Formula & Space group & Method & Predicted band gap Eg [eV] \\
\hline
tetragonal Pd4NbMg3 & P4/mmm, tetragonal & ML-r²SCAN & 0.00 \\
Ba4MgRh2Cu & P-6m2 & ML-r²SCAN & 0.00 \\